Machine-learning estimates, not calculations

When a film of monoclinic Ni3Sn4(100) on orthorhombic CrB(111) is calculated with ML-r²SCAN+rVV10, the ideal work of separation (W_sep) is 3.15 J m-2.

We ran ML-r²SCAN+rVV10 on a film of L12 ThRh3(111) on cubic SrMg(100) and found that its ideal work of separation (W_sep) is 2.7 J m-2.

We ran ML-r²SCAN+rVV10 on Pca21 Bi2MoO6(110) on I41/amd BaCu2O2(001) and found that its ideal work of separation (W_sep) is 1.15 J m-2.

We ran ML-r²SCAN+rVV10 on Pnma Nb2C(100) on R-3m B6O(10-11) (remark: this method failed a lab check: work of separation) and found that its ideal work of separation (W_sep) is 3.65 J m-2.

When a film of cubic Nb3Al2C(110) on cubic SrCl2(110) is calculated with ML-r²SCAN+rVV10 (remark: this method failed a lab check: work of separation), the ideal work of separation (W_sep) is 0.84 J m-2.

When Ba(110)/Ga2O3(010) (β-gallia structure) is calculated with ML-r²SCAN+rVV10 (remark: this method failed a lab check: a work of adhesion's change between two substrates), the separation work is 2.81 J m-2.

When P21/c Ba2TiO4(10-1) on P21/m ZrS3(001) is calculated with ML-r²SCAN+rVV10, the ideal work of separation (W_sep) is 0.52 J m-2.

When P213 ZrOS(110) on F-43m GaN(110) is calculated with ML-r²SCAN+rVV10, the ideal work of separation (W_sep) is 1.33 J m-2.